Compound; Functional; Valence offset (film less substrate) [eV]
cubic SrF2(111)/rhombohedral CuAlO2(01-12) junction; ML-r2SCAN+rVV10 with HSE06 band edges; -4.80